Surrogate-model predictions for materials that may not exist

We ran ML-r2SCAN+rVV10 on VTlRbSe2S [C2/m] and found that its hole mass is 2.24 m_e.
When BaAlBr5 (barium aluminum bromide) [R3m] is calculated with ML-r2SCAN, the hole mass is 2.45 m_e.